Estimates from a network trained on simulations for materials that may not exist:

Within ML-r2SCAN with HSE06 band edges, PdSi on AlN(0001) (remark: this method failed a lab check) is found to have an electron barrier of 2.72 eV.
glassy Te-Ge-As-S (32 at.% Ge, 18 at.% As and 15 at.% S, balance Te) was studied in ML-r2SCAN+D3 (remark: a learned potential made the glass), where its formation energy equals 0.02 eV/atom.
Sr3AsN (Pm-3m) was studied in ML-hybrid DFT (HSE06), where its electronic permittivity equals 7.21.
In0.25Ga0.75As/GaAs0.875Sb0.125 on Ge(001) was studied in ML-HSE06+SOC (remark: this method failed a lab check), where its hole barrier from the first layer into the second equals -0.10 eV.
Sr2Cu(HPS4)2(H2PS4)2 (P21/c) was studied in ML-r2SCAN+U, where its shear modulus equals 9.2 GPa.
Cu2SnO4 (I4/mmm) was studied in ML-r2SCAN, quasi-harmonic to first order, where its mean linear thermal expansion at 300 K by r2SCAN equals 7.8 10⁻⁶/K.
the body-centered cubic W (100)/rhombohedral Sb2TeSe2 (0001) contact was studied in ML-r2SCAN+rVV10 with HSE06 band edges (remark: this method failed a lab check), where its electron barrier equals -0.04 eV.
Within ML-DFT (r2SCAN), glassy Se-Ge-W (19 at.% Ge and 7 at.% W, balance Se) (remark: a learned potential made the glass) is found to have a static dielectric constant of 8.3.
Co in hcp Co at 400 K was studied in ML-DFT (r2SCAN), where its free energy of segregation to grain boundaries equals -0.11 eV.
NdV2O4 (I4_1/a) was studied in ML-DFT (r2SCAN), where its bulk modulus equals 171 GPa.
Within ML-DFT (r2SCAN), the (102) GdNi2In2 surface (P4/nmm) is found to have a surface energy of 1.23 J/m².
the (0001) Li5MgIn2 surface (R-3m) was studied in ML-RPBE, where its adsorption energy of H by RPBE equals -0.11 eV.